formula	space group	method	efficiency of an ideal solar cell 0.5 μm thick by direct absorption [%]
monoclinic Bi1 Li3 Sb2 Te6	C2/m, no. 12	ML-r2SCAN+rVV10 shifted to the HSE06 gap	22.8
triclinic C₂₈H₃₂Cl₂CuN₈O₂	P-1, no. 2	ML-r2SCAN+rVV10 shifted to the HSE06 gap	0.3
tetragonal Br1 Cl2 I1 Pb1 Rb2	I4mm, no. 107	ML-r2SCAN shifted to the HSE06 gap + SOC	14.0
triclinic Br2 H13 P1 Si20	P-1, no. 2	ML-r2SCAN+rVV10 shifted to the HSE06 gap	12.9
monoclinic In1 N2 Y1	Cm, no. 8	ML-r2SCAN shifted to the HSE06 gap	16.5
trigonal Br3 Fr1 Rb2	P-3m1, no. 164	ML-r2SCAN+rVV10 shifted to the HSE06 gap	0.0
monoclinic Ag5 Cl6 Li1	C2/m, no. 12	ML-r2SCAN shifted to the HSE06 gap	0.7
tetragonal Li2 O7 Sr1 U2	I4/mmm, no. 139	ML-r2SCAN+U shifted to the HSE06 gap	0.1
trigonal Cl2 I42 Mn1 Pb14 Sn7	P-31m, no. 162	ML-r2SCAN+U+rVV10 shifted to the HSE06 gap	10.7
SrCu2GeSeS3	P1	ML-r2SCAN shifted to the HSE06 gap	11.5
BaSrMgTe3	Pnma	ML-r2SCAN+rVV10 shifted to the HSE06 gap	6.9
rhombohedral Hf2 O9 Sr3	R-3c, no. 167	ML-r2SCAN shifted to the HSE06 gap	0.0
tetragonal Be2 Ge2 Os1 Ru1	P4mm, no. 99	ML-r2SCAN shifted to the HSE06 gap	13.3
Mn6Tl3Po4Br2Cl13	C2	ML-r2SCAN+rVV10 shifted to the HSE06 gap	13.7
orthorhombic Ge4 H7 N1 O2 S1	P2₁2₁2₁, no. 19	ML-r2SCAN+rVV10 shifted to the HSE06 gap	0.0
triclinic C₃₂H₃₆Al₂I₂CrN₂S₂	P-1, no. 2	ML-r2SCAN+rVV10 shifted to the HSE06 gap	1.5
triclinic BYF	P-1, no. 2	ML-r2SCAN shifted to the HSE06 gap	0.0
triclinic Zn₂(HPO₃)₂·5H₂O	P-1, no. 2	ML-r2SCAN shifted to the HSE06 gap	0.0
monoclinic Al1 Ga3 Li4 Se2 Te6	C2, no. 5	ML-r2SCAN+rVV10 shifted to the HSE06 gap	6.2
rhombohedral H1 Nb1 Te2	R3m, no. 160	ML-r2SCAN+rVV10 shifted to the HSE06 gap	14.8
monoclinic La3 O12 Sc4 Y1	Pm, no. 6	ML-r2SCAN shifted to the HSE06 gap	0.0
CoSrCO6	C2/c	ML-r2SCAN+U shifted to the HSE06 gap	8.8
monoclinic Pd1 S3 Sn1	C2/m, no. 12	ML-r2SCAN+rVV10 shifted to the HSE06 gap	12.2
monoclinic Ca7 N9 Nb1 Si2	P2₁/m, no. 11	ML-r2SCAN shifted to the HSE06 gap	2.1